Mg2GeSiP4 (space group I-4); ML-DD-r2SCANH with spin-orbit coupling; offset of the lowest direct gap above the band gap computed with DD-r²SCANH: 0.044 eV